| compound | space group | method | Re εr at 633 nm wavelength |
|---|---|---|---|
| MnNi₂Sn₁₂Rh₃ | P4/mcc | ML-r2SCAN meta-GGA | -3.1 |